This document contains no calculations or measurements, only machine-learned estimates of what each named method would give. Some random noise has been added.

Applied to the interface between Cr(110) and TaC(110) (rock salt structure) containing 9.5 atoms/nm² of C (remark: this method has passed no lab check, and failed one on pairs that react), surrogate r2SCAN+rVV10 gives the relaxed work of separation (impurity left on the energetically preferred surface) as 3.74 J/m2.
We consider the nearest-neighbour configuration of a single Ni atom replacing Ge and N at a site normally held by O in quartz-type GeO2, for which the surrogate HSE06 binding energy (cost of moving the two defects far apart, all species neutral) is 1.7 eV.
We report the surrogate r2SCAN+rVV10 relaxed work of adhesion for TiN(001) in contact with rutile-type TiO2(100) across an interface containing 12.3 N atoms per square nanometre (remark: this method failed a lab check: a work of adhesion's change between two substrates) as 0.46 J/m².
Evaluating the defect-pair binding energy for a complex of the Ag_W substitutional defect and the Zr_W substitutional defect at nearest-neighbour separation in WSe2 (P63/mmc) (remark: all defects neutral) with surrogate HSE06 gives 0.74 eV.
Checked the surrogate r2SCAN dopant segregation energy (positive if the dopant prefers the semiconductor interior to every interface site) for substitutional Sn at the buried interface of Pd5In3-covered Si(111) (remark: an idealized interface) and got about -0.4 eV.
The surrogate r2SCAN result for the bulk-to-interface transfer energy (dopant energy at the best interface site minus that in the semiconductor) of the O interstitial at the Er (hcp)/Si(110) interface (remark: an idealized interface) is -3.01 eV.
